{"compound": "C5H7FO", "space_group": "P21/c", "method": "ML-HSE06 hybrid DFT", "estimated Eg [eV]": 5.9}
{"compound": "MgGa6SiO12", "space_group": "R-3", "method": "ML-HSE06 hybrid DFT", "estimated Eg [eV]": 5.1}